Source of all values: a machine-learned model estimating the named method's output, not calculations or measurements. Some random noise has been added.

The ML-r2SCAN data give the segregation energy (final minus initial energy as the dopant leaves the semiconductor interior for the best interface site) for the Pd2Si/Ge(111) interface with a single B atom replacing Ge (remark: an idealized interface) as -0.4 eV.
What does ML-r2SCAN give for the segregation energy (dopant energy at the best interface site minus that inside the semiconductor) of one Ni atom in an interstitial position placed at the Er5Si3-on-Si(001) interface (remark: an idealized interface)? -1.7 eV.
ML-r2SCAN predicts the interface segregation energy (lowest-energy interface site minus semiconductor bulk site) for N occupying one Ge site located at the Ge(001)/RhGe boundary (remark: an idealized interface) to be -1.2 eV.
Note on an extra Mn atom between lattice sites at the boundary between SiGe(001) and a film of LaSe (remark: an idealized interface): interfacial segregation energy (energy at the preferred interface site, taking the semiconductor interior as zero) with ML-r2SCAN is about -0.7 eV.
This section concerns Ni on SiGe(110) with S on the Si sublattice at the interface (remark: an idealized interface), whose best-site segregation energy (interface minus semiconductor interior) in ML-r2SCAN is -2.6 eV.
Next is one vanadium atom in an interstitial position at the plane of contact between Cu (fcc) and Si(001) (remark: an idealized interface), where ML-r2SCAN puts the dopant segregation energy (best interface site relative to the semiconductor interior, negative if the interface is preferred) at -1.32 eV.
The interfacial segregation energy (energy at the preferred interface site, taking the semiconductor interior as zero) for substitutional Si on the Ge site at the interface that Ge(001) forms with NiGe (remark: an idealized interface), according to ML-r2SCAN, is -0.4 eV.
In the case of the Ti_i defect at the interface of La3In on Si(001) (remark: an idealized interface), the bulk-to-interface segregation energy from ML-r2SCAN is about -1.9 eV.
The segregation energy (dopant energy at the best interface site minus that inside the semiconductor) that ML-r2SCAN assigns to substitutional Mg on the Si site at the buried interface of Hf-covered Si(001) (remark: an idealized interface) is -3.2 eV.
Estimated interfacial segregation energy (energy at the preferred interface site, taking the semiconductor interior as zero) for an interface between Ta5B6 and Si(110) containing one vanadium atom in an interstitial position (remark: an idealized interface) (ML-r2SCAN): -1.8 eV.
With exchange and correlation described by ML-r2SCAN, the dopant segregation energy (positive if the dopant prefers the semiconductor interior to every interface site) for the S_Si substitutional defect at the boundary between Si(001) and a film of ZrGe2 (remark: an idealized interface) is about -2.7 eV.
With the ML-r2SCAN functional, the bulk-to-interface transfer energy (dopant energy at the best interface site minus that in the semiconductor) for Te substituting for Si at the interface of NbH2 (relaxed from COD 9009022) on Si(110) (remark: an idealized interface) works out to about -1.73 eV.
Checked the ML-r2SCAN bulk-to-interface transfer energy (dopant energy at the best interface site minus that in the semiconductor) for substitutional N at the interface between amorphous TiZrO4 and Ge(001) (remark: an idealized interface; a learned potential made the glass) and got -0.8 eV.
The short answer is that the ML-r2SCAN interface segregation energy (referenced to the dopant inside the semiconductor, negative if the best interface site attracts it) for interstitial Mn at the interface between amorphous Sn0.6Zn0.4O1.6 and Si(001) (remark: an idealized interface; a learned potential made the glass) is -0.48 eV.
Here the segregation energy (energy change on moving the dopant from inside the semiconductor to its most stable interface site) for Te substituting for Si at the interface that Si(111) forms with Ni5Ga3 (remark: an idealized interface) is given by ML-r2SCAN as -1.4 eV.
In the case of O at an interstitial site at the amorphous Y0.8Ta0.2O1.7/SiGe3(001) interface (remark: an idealized interface; a learned potential made the glass), the interface segregation energy (lowest-energy interface site minus semiconductor bulk site) from ML-r2SCAN is -1.0 eV.
